Estimates, from a fitted model

For each compound: ML-estimated highest Raman-active frequency [cm^-1]; ML-estimated volume modulus [GPa]; ML-estimated enthalpy of formation [eV/atom]; ML-estimated Debye θ [K]; ML-estimated melting point [K]
Cs0.95Rb0.05Tl0.9Cl3 274, 17, -1.53, 135, 679
YNdCaO4 616, 120, -3.66, 448, 2267
Co3Li2KBAs5 651, 55, -0.43, 277, 1162
PdSe6Cl2 331, 17, -0.22, 156, 568
ZnRb2SiO4 957, 62, -2.48, 330, 1435
Be3Te4 500, 47, -0.38, 255, 1205
Mo4Cr4SrRb2O23 1008, 44, -2.14, 309, 1180
Na0.56La2Cu0.44O4 635, 110, -3.08, 383, 1864